Rough figures, taken from calculations and perturbed at random.

This section concerns diffusion of Ta-site Sn via Ta vacancies in Ta (Im-3m, bcc), whose migration energy (E$_m$) for three-dimensional transport in approximate r2SCAN meta-GGA is 1.1 eV.
Here the migration energy (E$_m$) parallel to [0 0 1] for migration of the Sb interstitial in ZrSiO$_4$ (I4$_1$/amd, zircon-type, charge state -1) is given by approximate r2SCAN meta-GGA as 0.3 eV.
Approximate r2SCAN meta-GGA activation energy for diffusion for diffusion of Nb-site Pt via Nb vacancies in Nb (Im-3m, bcc): 4.55 eV.
For the complex formed by a Si substitutional on Zr and an Y substitutional on Zr in m-ZrO$_2$, the association energy (neutral pair from neutral constituents, > 0 is attractive) at the approximate HSE06 hybrid DFT level of theory is about 1.14 eV.
Note on the complex formed by a F substitutional on O and a Ge substitutional on Al in α-Al$_2$O$_3$ (R-3c): energy of the lowest-lying structure found with net charge +2 and pair distance 3.56 Å, referenced to the closest pair with approximate r2SCAN meta-GGA is -0.33 eV.
For reference, the approximate r2SCAN meta-GGA shift in band alignment of Si$_{0.5}$Ge$_{0.5}$ with respect to silicon for Pb in place of Ge or Si at the interface of Si0.5Ge0.5 on Si(111) (0.65×10¹⁴ per cm²) (remark: the alloy is an ordered stand-in) is 0.02 eV.
The approximate PBE0 functional places the association energy ((Ti$_{Hf}$–H$_{i}$)[0] from Ti$_{Hf}$[-1] + H$_{i}$[+1], > 0 is attractive) for Ti on Hf's site next to interstitial H in HfO2 (Pca21) at about 0.34 eV.
With approximate r²SCAN+rVV10 with HSE06 band edges, the ΔE$_c$ (film relative to the substrate) for InTaO$_4$(11-1)/Ba$_3$Nb$_2$O$_8$(01-12) is about -1.17 eV.
Approximate r2SCAN meta-GGA solute energy within Al$_{0.25}$Ga$_{0.75}$As referenced to that within GaAs for Ge in place of Al or Ga at the interface of Al0.25Ga0.75As on GaAs(001) (1.56×10¹⁴ per cm²): about -0.05 eV.
With the approximate HSE06 hybrid DFT functional, the donor level (0/+1) below E$_c$ for the complex formed by a Cl substitutional on O and an O vacancy in cuprite (Cu$_2$O) works out to 1.0 eV.
With the approximate HSE06 hybrid DFT functional, the metastable double donor level (+1/+2) below E$_c$ for the complex formed by a N substitutional on O and a Ti substitutional on Hf in HfZrO$_4$ (Pc, an ordered alloy) works out to about 3.6 eV.
Approximate HSE06 (VASP, unrelaxed) | Sn substituting for Si in atomic plane 1 of the interface between amorphous Ti$_{0.33}$(Si,Ge)0.67 and Si$_{0.5}$Ge$_{0.5}$ (site 1, coordinated by 2 Ge and 2 Si, sample 2) | ΔE$_{seg}$ (bulk reference) | about -0.35 eV
Modelling a ScB$_2$/InGaP$_2$(001) Schottky contact (remark: this method failed its lab check) with approximate r²SCAN with HSE06 band edges, one finds that the n-type Schottky barrier height is about 0.59 eV.
Method: approximate HSE06 hybrid DFT; property: energy of the highest-lying transition state in which the impurity atom moves; structure: Cd migration by the vacancy mechanism in CaF2 (Fm-3m, fluorite-type, on Ca's site, paired with a vacancy of Ca, charge -2); value: 1.76 eV.
The approximate r2SCAN meta-GGA number for the vacancy formation energy E$_f$ of diffusion of Mo-site W via Mo vacancies in Mo (Im-3m, bcc) is 2.78 eV.
The approximate r²SCAN+rVV10 with HSE06 band edges number for the ΔE$_c$ (top layer relative to the bottom layer) of 1L-MoSTe/1L-PdSe$_2$ is 0.2 eV.
